Estimates, from a fitted model

ML-estimated enthalpy of formation [eV/atom]
Ge3 Nd2 Te6 -0.8
Zr4Ag -0.09
cubic gallium(I) fluoride (Pm3̄m) -1.8
Lu2Mn2Se7 -1.2
Fe2 O4 Zr1 -2.4
In₆.₂₅Sn₀.₇₅Ni₃ -0.21
dipotassium sulfite -2.0
PrIrO3 -2.3
Al7 Ho6 -0.50
Ga2 Ni1 -0.34
Ga3 Pd2 -0.62
F3 K1 Sr1 -3.7
TiFeWO6 -2.4
Mg(GaH4)2 0.00
TlCl3 -0.8
F4 Na1 Sr1 -3.2